Rough figures, taken from calculations and perturbed at random

| compound | space group | case | functional | remark | result |
|---|---|---|---|---|---|
| hafnon, HfSiO4 | - | O vacancy next to a missing Si atom | approximate HSE06 | v_O–v_Si(+2) can rearrange into a lower defect; the host may rearrange around v_O–v_Si(+2); v_O–v_Si can rearrange into a lower defect; v_Si(0) can rearrange into a lower defect; v_Si can rearrange into a lower defect | binding energy of the complex formed via v_O(+2) + v_Si(0) → v_O–v_Si(+2) 3.55 eV |
| C | Fd-3m | substitutional Ge on the C sublattice next to substitutional O on the C sublattice | approximate HSE06 | - | 0/-1 level, VBM-referenced 3.51 eV |
| monoclinic ZrO2 | - | Hf_Zr substitution beside a Ga atom occupying a Zr site | approximate HSE06 | the host may rearrange around Ga_Zr–Hf_Zr(+2); the host may rearrange around Ga_Zr(+2) | association energy for Ga_Zr(+2) + Hf_Zr(0) → Ga_Zr–Hf_Zr(+2) -0.39 eV |
| GeO2 | - | substitutional S on the O sublattice diffusing with a O vacancy, q = +2, rutile | approximate r2SCAN | - | diffusion barrier (within the (0 0 1) plane) 2.33 eV |